Values estimated by a neural network for possibly hypothetical materials.

ML-r2SCAN run on Sc2Ir9Bi (Cm) finished: daylight through a 10 nm film = 13 %
ML-r2SCAN run on MnRhRuW (F4̄3m, No. 216) finished: reflectance (550 nm) = 59 %